BaGa(BO3)F2 in P-62c, O on F's site by ML-HSE06 (remark: further charges may be stable) → acceptor level (0/-1) above E$_v$ 2.74 eV